Estimates, from a fitted model

# ML-estimated band gap [electronvolts]; ML-estimated ΔH_f [eV/at.]; ML-estimated highest optical phonon frequency [cm⁻¹]
GaV₃.₉₅Ta₀.₀₅S₈ is 0.27 -1.07 450
Li6Fe2S5 is 2.0 -1.24 440
Cd₀.₇Mg₀.₃Se is 2.5 -0.94 280
AgReO2.4S1.6 is 1.9 -0.88 830
Ag2In2Si0.8Ge0.2Se6 (Cc) is 1.7 -0.50 420
SrMgZnSb2 is 0.64 -0.69 250
KY₀.₉₄Sc₀.₀₆ZnSe₃ is 2.4 -1.60 260
La₁₀S₁₄O is 2.8 -2.59 350
Mg₂AlAgF₈ is 6.6 -3.39 670
Nb₂SrK₂O₇ is 3.4 -2.89 810
Bi₄Eu₃La₆Te₉S₉ is 0.61 -1.58 250
Zn0.2Be0.8Br2 is 5.9 -1.24 610
Ti₂Te₄Cl₂O₁₁ is 3.1 -1.77 830
Cu2Zn0.4Cd0.6SnS4 is 1.4 -0.55 360
Bi₂Cd₆O₁₁ is 2.0 -1.23 590
Sm3MnGaS7 is 2.1 -1.83 400